Estimates, from a fitted model

CuSn3P4 is associated with an ML-estimated room-temperature thermal conductivity of 0.068 W/(cm K).

DyHoO3 is associated with an ML-estimated room-temperature thermal conductivity of 0.0073 W/(cm K).

Al0.8Ga0.2N is associated with an ML-estimated room-temperature thermal conductivity of 0.111 W/(cm K).

HfMgN2 is associated with an ML-estimated room-temperature thermal conductivity of 0.138 W/(cm K).

CsZnPSe3 is associated with an ML-estimated room-temperature thermal conductivity of 0.0136 W/(cm K).

KGd3Ta5VO20 is associated with an ML-estimated room-temperature thermal conductivity of 0.0138 W/(cm K).

TeAgBiSe is associated with an ML-estimated room-temperature thermal conductivity of 0.00360 W/(cm K).